Estimated by a model fitted to DFT

CuAu-I ordered GaInAs2 (#115), Ca_{In}–Cu_{In} center, long-range-ordered alloy; estimated DFT-HSE06 (remark: shallow levels aren't counted); transition level above valence band (0/-1) 0.06 eV
HZO (#7), Ca_{Hf}–Na_{Zr} center, long-range-ordered alloy; estimated DFT-HSE06 (remark: shallow levels aren't counted); transition level above valence band (-1/-3) 1.53 eV
2H-WSe2 (P63/mmc), As on Se's site next to a vacancy of W; surrogate DFT-HSE06 (remark: shallow levels aren't counted); transition level above valence band (+1/0) 0.01 eV
4H-silicon carbide, S_{Si}–O_{i} center; surrogate DFT-HSE06 (remark: shallow levels aren't counted); transition level above valence band (+2/0) 1.19 eV
α-quartz germania (#152), Be_{Ge}–V_{O} center; ML-DFT-HSE06 (remark: shallow levels aren't counted); transition level above valence band (+1/0) 1.79 eV
monoclinic hafnia (#14), Cu_{Hf}–O_{i} center; ML-predicted DFT-HSE06 (remark: shallow levels aren't counted); transition level above valence band (-4/-5) 3.65 eV
hexagonal boron nitride, C_{N}–F_{N} center; estimated DFT-HSE06 (remark: shallow levels aren't counted); transition level above valence band (0/-1) 4.23 eV
wurtzite zinc(II) oxide, La_{Zn}–Fe_{i} center; ML-DFT-HSE06 (remark: shallow levels aren't counted); transition level above valence band (+2/+1) 1.95 eV
cubic indium(III) oxide, Ag_{In}–O_{i} center; surrogate DFT-HSE06 (remark: shallow levels aren't counted); transition level above valence band (0/-1) 1.74 eV
zinc-blende ZnSe, Mn_{Zn}–V_{Zn} center; ML-estimated DFT-HSE06 (remark: shallow levels aren't counted); transition level above valence band (0/-1) 0.46 eV
wurtzite aluminum nitride, S_{N}–Sn_{Al} center; ML-DFT-HSE06 (remark: shallow levels aren't counted); transition level above valence band (0/-1) 5.41 eV
β-Si3N4 (P63/m), P on N's site next to interstitial N; ML-predicted DFT-HSE06 (remark: shallow levels aren't counted); transition level above valence band (+3/+2) 0.74 eV